Compound & Space group & Case & Theory & Remark & Result \\
\hline
strontium yttrium oxide (SrY2O4) & Pna21 & at 300 K & ML-DFT (r2SCAN) & - & isotopically pure lattice thermal conductivity 3.5 W/(m K) \\
(100)-oriented P4 Se4 surface & P21/c & - & ML-r2SCAN+rVV10 & - & surface energy 0.14 J/m2 \\
Ag1 Na1 O1 & Pnma & - & ML-hybrid DFT (HSE06) & - & estimated band gap 2.43 eV \\
Ca1 Ge7 N10 & Pc & V_Ca^×, Ca-rich & ML-DFT (r2SCAN) & - & formation energy 7.56 eV \\
lead metaborate (PbB2O4) & Ama2 & V_O & ML-DD-RSH-CAM & further charges may be stable & transition level above valence band (+1/0) 3.78 eV \\
Ca1 F4 K2 & Cmmm & - & ML-hybrid DFT (HSE06) & - & estimated band gap 8.11 eV \\
(100)-oriented Ba1 Bi1 F1 S2 surface & P4/nmm & from the bulk band edges & ML-hybrid DFT (HSE06) & - & ionization energy 5.10 eV \\
Al1 Ge1 La1 O6 Ra1 & P-1 & - & ML-DFT (r2SCAN) & - & estimated band gap 3.73 eV \\
K7P5PdPb3S20 & Pnma & (210) surface, from the bulk band edges & ML-r2SCAN+rVV10 & - & ionization energy 5.03 eV \\
Na3Cu3P2 & R-3m & - & ML-DFT (r2SCAN) & - & bulk modulus 42.1 GPa \\
Ag17 As1 Pt9 & R3m & - & ML-DFT (PBEsol) & - & estimated band gap 0.00 eV \\
samarium iodate (Sm(IO3)3) & P21/c & - & ML-DFT (r2SCAN) & without LO-TO splitting & highest zone-center phonon frequency 837 cm-1 \\
ordered Zr2Te2.5Se0.5 & C2/m & - & ML-r2SCAN+rVV10 & - & shear modulus 34.9 GPa \\
(101)-oriented B1 Ca2 Ir2 surface & Immm & - & ML-DFT (r2SCAN) & - & work function 2.80 eV \\
a-Si0.76B0.24O0.23N1.1 & - & - & ML-r2SCAN+rVV10 & a learned potential made the glass & Young's modulus 215 GPa \\
antimony pentoxide (Sb2O5) & I-4 & (110) face & ML-DFT (r2SCAN) & - & adsorption energy of OH by r2SCAN 1.38 eV \\